Properties predicted by machine learning (not simulated directly):

Calculations on YH2 on Ga2AsP(001) with ML-r2SCAN with HSE06 band edges (remark: this method failed a lab check) yield an n-type Schottky barrier height of 0.75 eV.
With ML-r2SCAN, we obtain for the (110) surface of distrontium silicide in Fm-3m (from the bulk band edges) an ionisation energy of 3.05 eV.